Values estimated by a neural network for possibly hypothetical materials.

cerium iron hydride Ce2Fe17H3 (R-3m), (11-20) slab / ML-DFT (r2SCAN) / WF 3.69 eV
CuSn2O3 (P21/c), (012) surface / ML-DFT (r2SCAN) / WF 4.37 eV